| Compound | Symmetry | System | Functional | Remark | Result |
|---|---|---|---|---|---|
| GaCa₃N₃ | P4/mmm | - | ML-r2SCAN | - | estimated Eg 0.1 eV |
| MgGe3O7 | P-1 | (010) surface, from the bulk band edges | ML-HSE06 | - | valence band maximum below the vacuum level 8.7 eV |
| C₇H₁₂BrNO | P1̄ | - | ML-r2SCAN+rVV10 | - | valence-band hole effective mass 8 m_0 |
| amorphous Si–Sb–Se–S (15 at.% Si, 49 at.% Sb, 9 at.% Se and 27 at.% S) | - | - | ML-HSE06 | a learned potential made the glass | estimated band gap excluding tail states 1.7 eV |
| Sr₂RbIO₆ | P2₁/c | - | ML-r2SCAN | without LO-TO splitting | ω_max(Γ) 718 cm⁻¹ |
| Ti₄ScTe₈ | R3̄m | - | ML-r2SCAN+rVV10 | - | bulk modulus 44 GPa |
| tristrontium tungstate | P2/c | - | ML-GW (G₀W₀@r2SCAN) | - | estimated Eg 5.2 eV |
| amorphous YTiSiOx (Y:Ti:Si = 58:22:20) | - | - | ML-r2SCAN | a learned potential made the glass | formation energy -3.5 eV per atom |